Values estimated by a neural network for known or invented materials (not simulated directly):

1. interface between largely disordered Mg3Ba and amorphous HfO2: ML-r²SCAN (remark: a learned potential made the glass) rigid work of separation 2.2 J/m^2
2. In0.6875Ga0.3125As/GaAs0.875Sb0.125 on InAs(110): ML-HSE06+SOC (remark: this method failed a lab check) VBO (In0.6875Ga0.3125As − GaAs0.875Sb0.125) -0.3 eV